crystal	functional	remark	mean coordination of the cations
melt-quenched amorphous zirconium silicon hafnium oxide (Zr₀.₆₈Si₀.₂₁Hf₀.₁₁O₂)	ML-r²SCAN+rVV10	a learned potential made the glass	5.94